LaZn2Fe8Pd2C3 (space group #111); ML-r²SCAN; maximum plasma energy ħω_p: 2.15 eV
La7MgZr8Ni28Pt4 (space group #63); ML-r²SCAN; maximum plasma energy ħω_p: 2.34 eV
Sc2TiIn2Fe2Cu4 (space group #71); ML-r²SCAN; maximum plasma energy ħω_p: 3.34 eV
strontium ruthenium boride Sr2Ru5B4 (space group #69); ML-r²SCAN; maximum plasma energy ħω_p: 3.46 eV
FePd (iron palladium) (space group #123); ML-r²SCAN; maximum plasma energy ħω_p: 7.24 eV
Ta10Ge6N (space group #162); ML-r²SCAN; maximum plasma energy ħω_p: 3.51 eV
calcium gold copper germanide CaAu2CuGe (space group #129); ML-r²SCAN; maximum plasma energy ħω_p: 5.58 eV
rhodium iron germanide Rh2FeGe (space group #123); ML-r²SCAN; maximum plasma energy ħω_p: 4.82 eV
cerium scandium silicide CeScSi3 (space group #63); ML-r²SCAN; maximum plasma energy ħω_p: 3.21 eV
intermetallic Mg3AgRh2 (space group #36); ML-r²SCAN; maximum plasma energy ħω_p: 4.97 eV
CaCuNiAs2 (space group Imm2); ML-r²SCAN; maximum plasma energy ħω_p: 4.53 eV
ZrFe8SiP5 (space group #24); ML-r²SCAN; maximum plasma energy ħω_p: 1.48 eV
Tb7Mg11GeIr7Au16 (space group #65); ML-r²SCAN; maximum plasma energy ħω_p: 4.30 eV
Rh4GeP3 (space group Pm); ML-r²SCAN; maximum plasma energy ħω_p: 3.59 eV
intermetallic Zr3Mo7 (space group #12); ML-r²SCAN; maximum plasma energy ħω_p: 5.87 eV
YPd2Sn3 (space group C2/m); ML-r²SCAN; maximum plasma energy ħω_p: 4.55 eV
intermetallic La3HfSn7 (space group #38); ML-r²SCAN; maximum plasma energy ħω_p: 3.47 eV
Ti3Ta8Mo (space group R3m); ML-r²SCAN; maximum plasma energy ħω_p: 3.85 eV
terbium ruthenium germanide TbRu2Ge2 (space group #139); ML-r²SCAN; maximum plasma energy ħω_p: 5.46 eV
intermetallic Pd3Ga7 (space group #12); ML-r²SCAN; maximum plasma energy ħω_p: 5.88 eV
Mg4Au5Pt (space group P4/mmm); ML-r²SCAN; maximum plasma energy ħω_p: 7.35 eV
indium carbide InC (space group #12); ML-r²SCAN; maximum plasma energy ħω_p: 6.65 eV
intermetallic Sr2LaPd3Sn4 (space group #2); ML-r²SCAN; maximum plasma energy ħω_p: 4.14 eV
HfVSi3AgRu4 (space group #165); ML-r²SCAN; maximum plasma energy ħω_p: 3.24 eV